ML-r2SCAN+rVV10 predicts that the (1 1 4) facet of Mg3Ag2Bi intermetallic (P4/mmm, tetragonal) has a vacuum work function of 3.99 eV.